Note: every value here is a machine-learned estimate of the named method's result; none was calculated or measured. Some random noise has been added.

Here the dopant segregation energy (best interface site relative to the semiconductor interior, negative if the interface is preferred) for Pt at an interstitial site at the Er (hcp)/Si(001) interface (remark: an idealized interface) is given by ML-estimated r2SCAN as -3.2 eV.
For reference, the ML-estimated HSE06 defect-pair binding energy (all species neutral, positive for attraction) for the 1NN complex of a single Be atom replacing Si with Zn substituting for Si in Si (Fd-3m) is 1.1 eV.
The table lists the ML-estimated r2SCAN interfacial dopant segregation energy for Cl at an interstitial site placed at the C49-TiSi2 (C49)-on-SiGe(110) interface (remark: an idealized interface) as -2.2 eV.
ML-estimated r2SCAN predicts the relaxed work of separation (cost per unit area of detaching the film, with the impurity on the more favourable face) for a layer of Fe(110) on a substrate of Pd-ended delafossite-type PdCoO2(0001) with Mn at an areal density of 1.5 nm^-2 sandwiched between them (remark: not checked against measurements) to be about 4.50 J/m2.
In ML-estimated r2SCAN, the impurity-modified work of separation associated with an overlayer of Ni(111) on corundum-type Al2O3(11-20) with Mg at 0.36 monolayer coverage at the buried interface (remark: not checked against measurements) is 1.3 J/m2.
Within the ML-estimated r2SCAN approximation, the segregation energy (negative when the best interface site is more stable than a site inside the semiconductor) for a single Se atom replacing Si where Er5Si3 meets Si(111) (remark: an idealized interface) takes the value -3.9 eV.
For reference, the ML-estimated HSE06 pair binding energy for In0.5Ga0.5As, with In and Ga in alternate (001) planes (the real alloy is mostly random) with the Co_In substitutional defect sitting right next to Li on the Ga sublattice (remark: all defects neutral) is about 0.2 eV.
At the ML-estimated HSE06 level, the incremental interstitial binding energy for the defect in Si made by adding an extra S atom between lattice sites to a cluster of two Ga substituted next to a vacancy (remark: all defects neutral) is 5.7 eV.
Density functional theory with ML-estimated r2SCAN puts the dopant segregation energy (positive if the dopant prefers the semiconductor interior to every interface site) for an interstitial Ru atom in the interfacial region of ScIr2/Ge(111) (remark: an idealized interface) at -2.74 eV.
Question: For a film of Pt(111) on Ga2O3(100) (β-gallia structure) with a sheet density of 2.8e14 P atoms per cm² at the interface (remark: not checked against measurements), what is the work of separation in ML-estimated r2SCAN? Answer: 0.2 J/m2.
Property: neutral-state binding energy; system: Bi at a site normally held by O with the V_O defect as its nearest neighbour in α-Al2O3; ML-estimated HSE06 value: about 4.3 eV.
Density functional theory with ML-estimated HSE06 puts the pair binding strength (energy by which the neutral pair lies below its separate neutral constituents) for the Ni interstitial next to one In atom in place of a host Si atom in Si at 1.3 eV.
For the Se_S substitutional defect as a nearest neighbour of a single Fe interstitial in zinc-blende ZnS, we find the ML-estimated HSE06 defect binding energy (pair and separate parts all uncharged, positive means bound) to be 0.8 eV.
With ML-estimated r2SCAN, the interfacial work of separation (both surfaces relaxed, impurity retained by the one that binds it more strongly) for a film of Ag(001) on Pd2Si(11-21) (Fe2P structure) with F at a dose of 8.5e14 cm^-2 at the interface (remark: not checked against measurements) is 0.36 J/m².
For reference, the ML-estimated r2SCAN separation energy per unit area (after relaxation, impurity kept on the side that minimizes the energy) for an interface holding an amount of Zr equivalent to 0.44 ML between Al(111) and wurtzite-type AlN(10-10) (remark: not checked against measurements) is about 2.6 J/m².
Applied to the 1NN complex of Sb substituting for N with Sr substituting for Ga in wurtzite GaN, ML-estimated HSE06 gives the binding energy (separated minus paired, all defects neutral) as about 0.03 eV.
